Surrogate-model predictions

Formula, Theory, Remark, W_sep [J m-2]
P63/mmc PdTe(0001) on Fm-3m NaBr(100), estimated r2SCAN+rVV10, this method failed a lab check: work of separation, 0.3
RuAl(111)/Zn(10-10), estimated r2SCAN+rVV10, -, 3.9
TaP(103)/monoclinic HfO2(10-1), estimated r2SCAN+rVV10, this method failed a lab check: work of separation, 1.1
AgLaOS(102)/GaAs(100), estimated r2SCAN+rVV10, -, 1.1
ScSi(010)/CuBr(110), estimated r2SCAN+rVV10, this method failed a lab check: work of separation, 1.4
Ti3InN(100)/AgCoO2(10-10), estimated r2SCAN+rVV10, this method failed a lab check: work of separation, 3.4
interface between Sr(111) and quartz-structured SiO2(0001), estimated r2SCAN+rVV10, this method failed a lab check: a work of adhesion's change between two substrates, 0.4
MoP(10-11)/SrZnF4(101), estimated r2SCAN+rVV10, this method failed a lab check: work of separation, 1.1
P6/mmm YCu5(0001) on Pm-3m YB6(111), estimated r2SCAN+rVV10, -, 2.7
interface between Fe(110) and PdCoO2(01−11), estimated r2SCAN+rVV10, "this method has passed no lab check, and failed one on pairs that react", 3.2
TiSi2(021) [Cmcm]/SnS2(0001), estimated r2SCAN+rVV10, this method failed a lab check: work of separation, 1.5
ZnFe2O4(100)/PbS(100), estimated r2SCAN+rVV10, -, 1.3
Ba2Nb5O9(001)/Nb2Se9(001), estimated r2SCAN+rVV10, this method failed a lab check: work of separation, 1.3
P42/mnm Ti2N(110) on P63mc CdSe(11-20), estimated r2SCAN+rVV10, this method failed a lab check: work of separation, 2.5
Pt2Si3(10-10)/MgSe(100), estimated r2SCAN+rVV10, this method failed a lab check: work of separation, 0.6
Pm-3m SmRh(110) on P-3m1 Ba5Nb4O15(0001), estimated r2SCAN+rVV10, this method failed a lab check: work of separation, 1.5
ThNi2(10-11)/Ta2O5(100), estimated r2SCAN+rVV10, this method failed a lab check: work of separation, 1.7
Pm-3m SrHg(110) on R-3 CaPtF6(01-12), estimated r2SCAN+rVV10, this method failed a lab check: work of separation, 4
SrRuO3(100)/VFeSb(110), estimated r2SCAN+rVV10, this method failed a lab check: work of separation, 3.1
TiRu(110)/TaRu(101), estimated r2SCAN+rVV10, -, 5.6
TaAs2(20-1)/Ge(110), estimated r2SCAN+rVV10, this method failed a lab check: work of separation, 1.6
BaSiN2(010)/LaGaO3(100), estimated r2SCAN+rVV10, -, 0.7
Cmcm ZrSi2(010) on Fd-3m YPt2(110), estimated r2SCAN+rVV10, -, 3.9
Fm-3m Cu(110) on P63/mcm Nb5N6(10-10), estimated r2SCAN+rVV10, -, 3.1